Machine-learning estimates, not calculations

## monoclinic hafnia, Si–Mg defect pair (Si_O–Mg_Hf)
estimated hybrid DFT (HSE06) results
remark: shallow levels aren't counted
transition level (2+/0) above Ev: 3.37 eV

## diamond cubic Si in Fd-3m, interstitial C next to interstitial Cl
ML-estimated hybrid DFT (HSE06) results
remark: shallow levels aren't counted
donor level (+/0) above Ev: 0.46 eV

## alpha-quartz silica in P3_221, no. 154, H–Be defect pair (H_i–Be_i)
ML-predicted hybrid DFT (HSE06) results
remark: shallow levels aren't counted
transition level (3+/+) above Ev: 2.16 eV

## monoclinic ZrO2 in P21/c, Be on Zr's site next to Te on O's site
ML-hybrid DFT (HSE06) results
remark: shallow levels aren't counted
transition level (0/2−) above Ev: 2.63 eV

## wurtzite GaN in P63mc, interstitial Cr next to interstitial Li
ML-predicted hybrid DFT (HSE06) results
remark: shallow levels aren't counted
transition level (4+/3+) above Ev: 0.16 eV

## α-aluminum oxide in R-3c, no. 167, Zn–Li defect pair (Zn_Al–Li_Al)
surrogate hybrid DFT (HSE06) results
remark: shallow levels aren't counted
donor level (+/0) above Ev: 0.69 eV

## 4H-silicon carbide, Be–H defect pair (Be_i–H_C)
estimated hybrid DFT (HSE06) results
remark: shallow levels aren't counted
donor level (+/0) above Ev: 1.44 eV

## C-type scandia, H–Ga defect pair (H_i–Ga_Sc)
ML-estimated hybrid DFT (HSE06) results
remark: shallow levels aren't counted
transition level (+/−) above Ev: 3.78 eV